Estimates from a network trained on simulations:

Crystal & Symmetry & System & Theory & Result \\
\hline
FeHfTe & F-43m & temperature: 300 & ML-DFT (r2SCAN) & r2SCAN-BTE orientationally averaged lattice thermal conductivity at 300 K in the isotopically pure limit 23 W m⁻¹ K⁻¹ \\
triclinic Eu$_2$Co(SO$_4$)$_2$(TeO$_3$)$_2$ & P$\bar{1}$, No. 2 & at 300 K & ML-r²SCAN+U & phonon thermal conductivity of the isotopically pure crystal 1.4 W m⁻¹ K⁻¹ \\
rhombohedral Ra$_6$LuAc(TlO$_3$)$_6$ & R$\bar{3}$, No. 148 & temperature: 300 & ML-DFT (r2SCAN) & r2SCAN-BTE orientationally averaged lattice thermal conductivity at 300 K in the isotopically pure limit 1.1 W m⁻¹ K⁻¹ \\
Na$_4$Al$_3$Ge$_3$O$_{12}$I sodalite & - & at 300 K & ML-DFT (r2SCAN) & phonon thermal conductivity of the isotopically pure crystal 2.9 W m⁻¹ K⁻¹ \\
monoclinic CsLaS$_2$ & C2/c, No. 15 & temperature: 300 & ML-r²SCAN+rVV10 & r2SCAN-BTE orientationally averaged lattice thermal conductivity at 300 K in the isotopically pure limit 2.0 W m⁻¹ K⁻¹ \\
Mg2CdZn2Se5 & Imm2 & at 300 K & ML-r²SCAN+rVV10 & phonon thermal conductivity of the isotopically pure crystal 7 W m⁻¹ K⁻¹ \\
Ra3Ir4Pd6PbS20 & Amm2 & temperature: 300 & ML-DFT (r2SCAN) & r2SCAN-BTE orientationally averaged lattice thermal conductivity at 300 K in the isotopically pure limit 1.9 W m⁻¹ K⁻¹ \\
triclinic CdGa$_3$AsTe$_4$ & P1, No. 1 & - & ML-DFT (r2SCAN) & r2SCAN-BTE orientationally averaged lattice thermal conductivity at 300 K in the isotopically pure limit 4 W m⁻¹ K⁻¹ \\
Cu2CdGeTeS3 & Cmcm & - & ML-DFT (r2SCAN) & r2SCAN-BTE orientationally averaged lattice thermal conductivity at 300 K in the isotopically pure limit 3 W m⁻¹ K⁻¹ \\
Sr4BaO5 & I4/m & at 300 K & ML-DFT (r2SCAN) & phonon thermal conductivity of the isotopically pure crystal 4 W m⁻¹ K⁻¹ \\
CaNbF6 & C2 & temperature: 300 & ML-DFT (r2SCAN) & r2SCAN-BTE orientationally averaged lattice thermal conductivity at 300 K in the isotopically pure limit 1.2 W m⁻¹ K⁻¹ \\
trigonal CaIr$_2$As$_2$ & P3$_2$21, No. 154 & - & ML-DFT (r2SCAN) & r2SCAN-BTE orientationally averaged lattice thermal conductivity at 300 K in the isotopically pure limit 2.9 W m⁻¹ K⁻¹ \\
monoclinic TbGaTe$_2$ & P2$_1$/m, No. 11 & - & ML-r²SCAN+rVV10 & r2SCAN-BTE orientationally averaged lattice thermal conductivity at 300 K in the isotopically pure limit 1.1 W m⁻¹ K⁻¹ \\
rhombohedral CsSi$_2$(PO$_4$)$_3$ & R$\bar{3}$c, No. 167 & at 300 K & ML-DFT (r2SCAN) & phonon thermal conductivity of the isotopically pure crystal 6 W m⁻¹ K⁻¹ \\
trigonal Cs$_2$PtIr$_2$Te$_6$ & P$\bar{3}$1m, No. 162 & - & ML-r²SCAN+rVV10 & r2SCAN-BTE orientationally averaged lattice thermal conductivity at 300 K in the isotopically pure limit 1.9 W m⁻¹ K⁻¹ \\
triclinic Tl$_2$GeS$_3$ & P$\bar{1}$, No. 2 & at 300 K & ML-r²SCAN+rVV10 & phonon thermal conductivity of the isotopically pure crystal 0.5 W m⁻¹ K⁻¹ \\
monoclinic YZr$_3$F$_{15}$ & C2/c, No. 15 & at 300 K & ML-DFT (r2SCAN) & phonon thermal conductivity of the isotopically pure crystal 1.7 W m⁻¹ K⁻¹ \\
orthorhombic Rb$_5$SiP$_3$ & Pmn2$_1$, No. 31 & - & ML-DFT (r2SCAN) & r2SCAN-BTE orientationally averaged lattice thermal conductivity at 300 K in the isotopically pure limit 0.5 W m⁻¹ K⁻¹ \\
tetragonal Be$_2$GeTe$_4$ & I$\bar{4}$, No. 82 & temperature: 300 & ML-DFT (r2SCAN) & r2SCAN-BTE orientationally averaged lattice thermal conductivity at 300 K in the isotopically pure limit 11 W m⁻¹ K⁻¹ \\
Ca2Sn2TeWO12 & Ia-3 & temperature: 300 & ML-r²SCAN+rVV10 & r2SCAN-BTE orientationally averaged lattice thermal conductivity at 300 K in the isotopically pure limit 5 W m⁻¹ K⁻¹ \\
rhombohedral ZnAlAsS & R3m, No. 160 & temperature: 300 & ML-r²SCAN+rVV10 & r2SCAN-BTE orientationally averaged lattice thermal conductivity at 300 K in the isotopically pure limit 19 W m⁻¹ K⁻¹ \\
monoclinic Cs$_2$Ta$_2$HgC$_4$O$_{14}$ & C2/m, No. 12 & at 300 K & ML-DFT (r2SCAN) & phonon thermal conductivity of the isotopically pure crystal 0.8 W m⁻¹ K⁻¹ \\
triclinic GaCrBiO$_6$ & P1, No. 1 & at 300 K & ML-r²SCAN+U & phonon thermal conductivity of the isotopically pure crystal 2.4 W m⁻¹ K⁻¹ \\
rhombohedral KYTe$_2$ & R$\bar{3}$m, No. 166 & at 300 K & ML-DFT (r2SCAN) & phonon thermal conductivity of the isotopically pure crystal 3.2 W m⁻¹ K⁻¹ \\